ML estimates (not simulated directly)

With ML-DFT (r2SCAN), we obtain for Cu$_8$CdMg$_3$Si$_4$Se$_4$S$_{12}$ [#9] a low-frequency dielectric constant of 9.2.
Calculations on Zr3Cu4Si2 on Si(001), with segregated Ca with ML-DFT (r2SCAN) yield an areal energy density of the interface of 0.51 J m⁻².